{"formula": "amorphous cobalt-tantalum-boron (83 at.% Co, 12 at.% Ta and 5 at.% B)", "xc": "ML-r2SCAN meta-GGA", "remark": "a learned potential made the glass; the modulus is about 15% above a fully relaxed glass's", "Young modulus [GPa]": 165}
{"formula": "non-crystalline indium-tin-sulfur (66 at.% In, 26 at.% Sn and 8 at.% S)", "xc": "ML-r2SCAN+rVV10", "remark": "a learned potential made the glass", "Young modulus [GPa]": 38.5}
{"formula": "non-crystalline Ba25.7Ta13.9O60.4", "xc": "ML-r2SCAN+rVV10", "remark": "a learned potential made the glass", "Young modulus [GPa]": 46.7}
{"formula": "amorphous iron-chromium-niobium-silicon (49 at.% Fe, 30 at.% Cr, 15 at.% Nb and 6 at.% Si)", "xc": "ML-r2SCAN meta-GGA", "remark": "a learned potential made the glass; the modulus is about 15% above a fully relaxed glass's", "Young modulus [GPa]": 133}
{"formula": "amorphous Co76Sc24", "xc": "ML-r2SCAN meta-GGA", "remark": "a learned potential made the glass; the modulus is about 15% above a fully relaxed glass's", "Young modulus [GPa]": 115}
{"formula": "non-crystalline arsenic-antimony-tellurium-selenium (25 at.% As, 23 at.% Sb, 24 at.% Te and 28 at.% Se)", "xc": "ML-r2SCAN+rVV10", "remark": "a learned potential made the glass", "Young modulus [GPa]": 19.5}
{"formula": "non-crystalline Zr25.1Al6.4La5.6Si2.8O33.1N27.1", "xc": "ML-r2SCAN+rVV10", "remark": "a learned potential made the glass", "Young modulus [GPa]": 133}
{"formula": "amorphous Zr59La25P16 oxynitride with 5% N", "xc": "ML-r2SCAN+rVV10", "remark": "a learned potential made the glass", "Young modulus [GPa]": 102}
{"formula": "amorphous Mo75B15Si10 oxide", "xc": "ML-r2SCAN+rVV10", "remark": "a learned potential made the glass", "Young modulus [GPa]": 40.6}
{"formula": "non-crystalline La/Ba-doped Al2O3 (12 cation % La and 7 cation % Ba)", "xc": "ML-r2SCAN+rVV10", "remark": "a learned potential made the glass", "Young modulus [GPa]": 115}
{"formula": "amorphous molybdenum-tantalum-boron (56 at.% Mo, 34 at.% Ta and 10 at.% B)", "xc": "ML-r2SCAN meta-GGA", "remark": "a learned potential made the glass; the modulus is about 15% above a fully relaxed glass's", "Young modulus [GPa]": 174}
{"formula": "amorphous cobalt-nickel-chromium (80 at.% Co, 14 at.% Ni and 6 at.% Cr)", "xc": "ML-r2SCAN meta-GGA", "remark": "a learned potential made the glass; the modulus is about 15% above a fully relaxed glass's", "Young modulus [GPa]": 155}
{"formula": "amorphous Fe70Y20B10", "xc": "ML-r2SCAN meta-GGA", "remark": "a learned potential made the glass; the modulus is about 15% above a fully relaxed glass's", "Young modulus [GPa]": 91}
{"formula": "amorphous W77Si23", "xc": "ML-r2SCAN meta-GGA", "remark": "a learned potential made the glass; the modulus is about 15% above a fully relaxed glass's", "Young modulus [GPa]": 234}
{"formula": "non-crystalline Hf22.4B13.1O64.5", "xc": "ML-r2SCAN+rVV10", "remark": "a learned potential made the glass", "Young modulus [GPa]": 117}
{"formula": "amorphous Hf67Al21Ba12 oxide", "xc": "ML-r2SCAN+rVV10", "remark": "a learned potential made the glass", "Young modulus [GPa]": 123}
{"formula": "non-crystalline titanium-antimony-tellurium-sulfur (31 at.% Ti, 4 at.% Sb, 21 at.% Te and 44 at.% S)", "xc": "ML-r2SCAN+rVV10", "remark": "a learned potential made the glass", "Young modulus [GPa]": 41.1}
{"formula": "amorphous Fe71Ti10Ni19", "xc": "ML-r2SCAN meta-GGA", "remark": "a learned potential made the glass; the modulus is about 15% above a fully relaxed glass's", "Young modulus [GPa]": 139}
{"formula": "amorphous molybdenum-nickel-titanium-germanium (45 at.% Mo, 32 at.% Ni, 10 at.% Ti and 13 at.% Ge)", "xc": "ML-r2SCAN meta-GGA", "remark": "a learned potential made the glass; the modulus is about 15% above a fully relaxed glass's", "Young modulus [GPa]": 154}
{"formula": "non-crystalline Si28.1Y5La2.9O55.6N8.3", "xc": "ML-r2SCAN+rVV10", "remark": "a learned potential made the glass", "Young modulus [GPa]": 88}
{"formula": "amorphous Ge5Si48Se47", "xc": "ML-r2SCAN+rVV10", "remark": "a learned potential made the glass", "Young modulus [GPa]": 34.1}
{"formula": "non-crystalline yttrium-boron (11 at.% Y and 89 at.% B)", "xc": "ML-r2SCAN meta-GGA", "remark": "a learned potential made the glass; the modulus is about 15% above a fully relaxed glass's", "Young modulus [GPa]": 207}
{"formula": "amorphous Si5Se78As17", "xc": "ML-r2SCAN+rVV10", "remark": "a learned potential made the glass", "Young modulus [GPa]": 12.6}
{"formula": "amorphous Ge60P6Se6S28", "xc": "ML-r2SCAN+rVV10", "remark": "a learned potential made the glass", "Young modulus [GPa]": 51.7}